Please note that all values here are machine-learned estimates of the indicated method's results, not actual calculations or measurements. Some random noise has been added.

For the relaxed interfacial work of separation of the Fe(110)/fluorite-type SrF2(111) stack with 4.6 atoms of O per square nanometre between the layers (remark: this method failed a lab check: a work of adhesion's change between two substrates), ML-predicted r2SCAN+rVV10 yields 0.58 J/m2.
Evaluating the relaxed film-substrate work of separation for an overlayer of Ir(111) on MoB2(01-12) (rhombohedral MoB2 structure) with an amount of N equivalent to 1/3 ML at the buried interface (remark: not checked against measurements) with ML-predicted r2SCAN gives about 2.0 J/m².
With exchange and correlation described by ML-predicted r2SCAN+rVV10, the relaxed work of separation for the Bi(0001)/Pd2Si(0001) (Fe2P structure) interface after the addition of N at 1.56 monolayer coverage (remark: this method has passed no lab check, and failed one on pairs that react) is 0.4 J/m².
Result for IrO2(100) (rutile structure) coated with W(110), with Cl at a coverage of 2/3 ML at the boundary (remark: this method has passed no lab check, and failed one on pairs that react), ML-predicted r2SCAN+rVV10 level, relaxed film-substrate work of separation: 0.3 J/m².
